ML-r2SCAN gives Ta3Si19C5 (P2_1/m, monoclinic) a predicted band-gap energy of 0.0 eV.
ML-r2SCAN predicts that U2GaS6 (P21/c) has a predicted band-gap energy of 0.1 eV.
ML-r2SCANh predicts that Na2BeH4 (sodium beryllium hydride) (Pnma, orthorhombic) has a predicted band-gap energy of 6.0 eV.
ML-LDA gives Ti7GaC8 (titanium gallium carbide) (Fm-3m, cubic) a predicted band-gap energy of 0.0 eV.